Estimated by a model fitted to DFT

Formula; Theory; Work of separation [J/m2]
NbTe₄(100) (P4/mcc)/In(001) (I4/mmm); ML-r2SCAN+rVV10; 0.7